Estimates for ideal, clean interfaces

{"formula": "tetragonal CuAl2(211)/orthorhombic PbO(100) junction", "xc": "estimated r2SCAN+rVV10", "remark": "this method failed a lab check: work of separation", "work of separation [J/m^2]": 0.57}
{"formula": "Pbcn Mo2C(010) on P-6m2 ZrTe(10-11)", "xc": "estimated r2SCAN+rVV10", "work of separation [J/m^2]": 3.67}
{"formula": "CrSi2-type NbGe2(0001)/D0a Cu3Al(100) junction", "xc": "estimated r2SCAN+rVV10", "work of separation [J/m^2]": 2.97}
{"formula": "Cmmm BiTi8O7(010) on P6/mmm TiB2(0001)", "xc": "estimated r2SCAN+rVV10", "work of separation [J/m^2]": 3.65}
{"formula": "P63/mmc Dy(10-11) on C2/m BaBiO3(111)", "xc": "estimated r2SCAN+rVV10", "remark": "this method failed a lab check: work of separation", "work of separation [J/m^2]": 4.76}
{"formula": "Pm-3m TlCl(100) on Fm-3m HoN(100)", "xc": "estimated r2SCAN+rVV10", "work of separation [J/m^2]": 0.39}
{"formula": "orthorhombic Cu3Ge(100)/cubic Ir(111) junction", "xc": "estimated r2SCAN+rVV10", "work of separation [J/m^2]": 4.5}
{"formula": "Cmc21 Cs2S3(010) on Cmcm La3TaO7(100)", "xc": "estimated r2SCAN+rVV10", "work of separation [J/m^2]": 0.96}
{"formula": "tetragonal TiAl(110)/cubic ZnSe(110) junction", "xc": "estimated r2SCAN+rVV10", "remark": "this method failed a lab check: work of separation", "work of separation [J/m^2]": 1.34}
{"formula": "tetragonal YSi2(001)/L12 Ni3Si(100) junction", "xc": "estimated r2SCAN+rVV10", "work of separation [J/m^2]": 4.42}
{"formula": "Li(110) coating on Si2N2O(010)", "xc": "estimated r2SCAN+rVV10", "remark": "this method failed its lab check", "work of separation [J/m^2]": 2.52}
{"formula": "orthorhombic SrSnO3(001)/rhombohedral RbLuO2(0001) junction", "xc": "estimated r2SCAN+rVV10", "work of separation [J/m^2]": 0.58}
{"formula": "Pna21 MgGeN2(100) on Pna21 CdP2(010)", "xc": "estimated r2SCAN+rVV10", "work of separation [J/m^2]": 0.92}
{"formula": "cubic LaRh2(100)/orthorhombic RbO(011) junction", "xc": "estimated r2SCAN+rVV10", "remark": "this method failed a lab check: work of separation", "work of separation [J/m^2]": 0.76}
{"formula": "Rh(001) on HfSiO4(100) (zircon structure)", "xc": "estimated r2SCAN+rVV10", "remark": "this method failed a lab check: a work of adhesion's change between two substrates", "work of separation [J/m^2]": 1.25}
{"formula": "tetragonal Pt3Ge(112)/NiAs-type RhTe(10-10) junction", "xc": "estimated r2SCAN+rVV10", "work of separation [J/m^2]": 2.14}